compound  space group  system  method  result
Fr4Y4HfPd3S16  Imma  -  ML-r2SCAN meta-GGA  elastic constant C12 27 GPa
Nd3MoO6(BO3)  P63  -  ML-r2SCAN shifted to the HSE06 gap  refractive index at 589 nm 2.1
Sr4Co2Si4IrPt  Pmmm  -  ML-r2SCAN meta-GGA  degree of spin polarization of the current 9 %
MnSn(PO4)2  C2/m  -  ML-r2SCAN+U  predicted derivative of the smallest direct gap with respect to ln V 0.9 eV
HfAl2O5  Cmc2_1  -  ML-r2SCAN meta-GGA  first-moment Debye temperature 838 K
MnTiSi  Pnma  (001) face  ML-r2SCAN meta-GGA  directionally averaged tensile surface stress 0.9 N/m
CdNa4BaP14C7  Pmn2_1  -  ML-r2SCAN shifted to the HSE06 gap  refractive index at 589 nm for light polarized along c 2.7
MgFe3P4S14  P4_1  -  ML-r2SCAN+U  mass density 2.7 g cm⁻³